ML-RPBE predicts that the (100) facet of orthorhombic YTc3Si2 (yttrium technetium silicide) (space group Cmcm) has an adsorption energy of S by RPBE of -2.5 eV. ML-RPBE gives the (221) facet of orthorhombic intermetallic Pt5Cd3 (space group Cmmm) an adsorption energy of O by RPBE of 1.3 eV.